Machine-learning estimates (not calculations):

Formula, Symmetry, System, Functional, Remark, (0/−1) charge transition level below the CBM [eV]
Ba2Sr3As4, P21/c, P on As's site, ML-HSE06 hybrid DFT, further charges may be stable, 0.0